A fitted model's guesses for materials that may not exist:

When As1 Li1 S6 Te1 (R3) is calculated with ML-r2SCAN+rVV10, the bulk modulus is 22.5 GPa. When the (0001) surface of Ba3Bi2TeO9 (P-3c1) (from the bulk band edges) is calculated with ML-HSE06, the ionization energy is 4.40 eV. When Al$_{2}$O$_{3}$ with a crystalline Ba$_{3}$Tc metal gate, interfacial oxygen 4.5 nm⁻² is calculated with ML-r²SCAN (remark: a learned potential made the glass), the unrelaxed work of separation is 2.34 J/m². We ran ML-r²SCAN on the $\mathrm{V_{O}}$ (q = 0) defect in C$_{3}$H$_{3}$O$_{3}$N$_{2}$Br (P2$_{1}$/m) (O-rich limit) and found that its defect formation energy is 1.70 eV. We ran ML-r²SCAN on La2 O9 Y4 (P$\bar{1}$) and found that its static permittivity is 17.5. We ran ML-r2SCAN+rVV10 with HSE06 band edges on a Cr$_{3}$C$_{2}$(100) (Pnma)/Sr$_{4}$As$_{2}$O(001) (I4/mmm) Schottky contact (remark: this method failed a lab check) and found that its electron barrier is 0.23 eV. When Fm-3m CaF2(110) on R-3m CsICl2(01-12) is calculated with ML-r2SCAN+rVV10 with HSE06 band edges, the valence offset (film less substrate) is -2.43 eV. We ran ML-r2SCAN+rVV10 on amorphous 78.7HfO$_{2}$-12.4Ta$_{2}$O$_{5}$-9ZrO$_{2}$ (mol%) (remark: a learned potential made the glass) and found that its density is 8.86 g/cm³. We ran ML-HSE06 on Ba2NpN3 (Cmme) and found that its predicted band gap is 1.15 eV. When a Mn3 O14 Ru4(103) slab (P4$_{2}$/mnm) is calculated with ML-r²SCAN, the work function is 6.11 eV. When the dilute limit of Ag doping in bcc Co is calculated with ML-r²SCAN, the heat of solution from its element is 1.80 eV. We ran ML-DD-r2SCANH with spin-orbit coupling on Ba1 Mg1 O6 Te2 (Pa$\bar{3}$) and found that its predicted band gap is 5.85 eV. When TaC on CdZnTe2(001) is calculated with ML-r²SCAN, the interface energy is 1.32 J/m². We ran ML-r2SCAN with HSE06's shift on amorphous Ta80Zr20 oxide (remark: a learned potential made the glass; this method failed a lab check) and found that its predicted Tauc gap is 4.70 eV. When a MoO$_{2}$(001) (P4$_{2}$/mnm)/FeSi(110) (P2$_{1}$3) Schottky contact is calculated with ML-r2SCAN+rVV10 with HSE06 band edges (remark: this method failed a lab check), the electron barrier is 0.84 eV. When an O12 Sc2 V3(001) slab (Pbcn) is calculated with ML-r²SCAN, the adsorption energy of F by r2SCAN is 1.39 eV. When amorphous Ge$_{37}$As$_{19}$Te$_{44}$ is calculated with ML-r2SCAN+rVV10 (remark: a learned potential made the glass), the formation energy is 0.07 eV/atom. When a C1 Ca2 In2 Sr2(105) slab (I4$_{1}$/amd) is calculated with ML-r²SCAN, the work function is 2.68 eV. When At1 Cl3 (Cmc2$_{1}$) is calculated with ML-r2SCAN+rVV10, the hole mass is 2.04 m_e. We ran an ML model of a learned potential on amorphous Si$_{0.69}$Al$_{0.31}$O$_{1.296}$N$_{0.366}$ and found that its density is 2.59 g/cm³. We ran ML-r²SCAN on an Ag2 Ca3 Zn1(001) slab (P4/mmm) and found that its surface energy is 0.77 J/m2. When the (111) surface of Hf2MoCo (P4/mmm) is calculated with ML-r²SCAN, the work function is 4.13 eV. When La2 O5 Sb1 (P2$_{1}$) is calculated with ML-r2SCAN+rVV10, the mean electron mass is 1.83 m_e. We ran ML-r²SCAN on Ge in Cu at 500 K and found that its free energy of segregation to grain boundaries is -0.39 eV. When Ba1 O6 V2 (P$\bar{1}$) (at 300 kelvin) is calculated with ML-r2SCAN+U, the isotopically pure lattice thermal conductivity is 1.92 W/(m K). When In$_{0.3125}$Al$_{0.6875}$As$_{0.9375}$P$_{0.0625}$/In$_{0.4375}$Al$_{0.375}$Ga$_{0.1875}$As on In$_{0.3}$Ga$_{0.7}$As(001) is calculated with ML-HSE06 + spin-orbit coupling (remark: this method failed a lab check), the electron barrier from the first layer into the second is -0.41 eV. We ran ML-r²SCAN on Ag2La8Bi (C2/m) and found that its predicted band gap is 0.00 eV. We ran ML-r2SCAN with HSE06 band edges on Ni$_{3}$Sb/H-terminated diamond(110) (remark: this method failed a lab check) and found that its electron barrier is 4.91 eV. When YRh$_{5}$/6H-SiC(000$\bar{1}$) is calculated with ML-r²SCAN, the interface energy is -0.47 J/m². We ran ML-r2SCAN+rVV10 on the Y$_{2}$SiO$_{5}$(11$\bar{1}$) (C2/c)/HfO$_{2}$(110) (Pca2$_{1}$) interface (remark: this method failed a lab check) and found that its work of separation is 2.24 J/m². We ran ML-r2SCAN+D4 on ordered SnSe$_{0.75}$S$_{0.25}$ (P$\bar{1}$) and found that its mean lattice thermal conductivity with one isotope of each element at 300 K by the Boltzmann equation in r2SCAN is 1.66 W/(m K). We ran ML-r²SCAN on the Sb_Sc–Sc_Sb double antisite in Sb1 Sc2 (P6$_{3}$/mmc) (charge: 0) and found that its energy to exchange two nearby atoms is 3.62 eV.